BeGa<sub>2</sub>N<sub>2</sub> (R32) by ML-r²SCAN+rVV10 => bulk modulus 164 GPa
Hg<sub>15</sub>Cd<sub>16</sub>MoO<sub>16</sub>Se<sub>16</sub> (P1) by ML-DFT-r2SCAN => formation energy -0.6 eV per atom
RbZn<sub>2</sub>TlSb<sub>2</sub> (P-3m1) by ML-r²SCAN+rVV10 => predicted band gap 0.3 eV
Ca<sub>3</sub>Pt<sub>7</sub>Ag<sub>8</sub> (P-62m) by ML-DFT-r2SCAN => formation energy -0.4 eV per atom
a-Al<sub>0.55</sub>Si<sub>0.33</sub>Sc<sub>0.12</sub>O<sub>0.78</sub>N<sub>0.59</sub> by ML-r²SCAN+rVV10 (remark: a learned potential made the glass) => formation energy -2.3 eV/atom
ZnSnS<sub>3</sub> (R-3) by ML-DFT-HSE06 => predicted band gap 2.0 eV
Ti<sub>3</sub>Al<sub>2</sub>In<sub>2</sub>Co<sub>3</sub>O<sub>15</sub> (R-3) by ML-DFT-r2SCAN => shear modulus 82 GPa
a-Ga<sub>47</sub>Cu<sub>34</sub>H<sub>11</sub>N<sub>8</sub> (ρ = 1.980 g/cm³) by ML-r²SCAN+rVV10 (remark: a learned potential made the glass) => Young's modulus 84 GPa
C<sub>13</sub>H<sub>13</sub>Cl<sub>3</sub>O<sub>3</sub> (P-1) by ML-r²SCAN+rVV10 => hole mass 10 m_e
LiCa<sub>2</sub>Y<sub>2</sub>AsS<sub>4</sub> (C2/m), (110) facet by ML-r²SCAN+rVV10 => surface energy 0.8 J/m²
NiTh<sub>3</sub> (C2/m) by ML-DFT-r2SCAN => shear modulus 29 GPa
GaN (10-10)/HfNi<sub>2</sub>Si<sub>2</sub> interface by ML-r²SCAN with HSE06 band edges (remark: this method failed a lab check) => electron barrier 0.6 eV
AlCrMoO<sub>6</sub> (P-31c), T = 300 K by ML-r²SCAN+U => isotopically pure lattice thermal conductivity 13 W/(m K)
MgSc<sub>12</sub>Co<sub>8</sub>Ge<sub>3</sub> (Fmm2) by ML-DFT-r2SCAN => formation energy -0.4 eV per atom
film of Zn on a-HfSiO<sub>4</sub> by ML-DFT-r2SCAN (remark: a learned potential made the glass) => unrelaxed work of separation 0.5 J/m²
beta-silver aluminate, (210) facet by ML-DFT-r2SCAN => surface energy 1.2 J/m²